Surrogate-model predictions

4H-silicon carbide, Cr interstitial paired with a vanadium dopant on a Si site | ML-HSE (remark: shallow levels aren't counted) | E(3+/2+) - E_VBM: 0.05 eV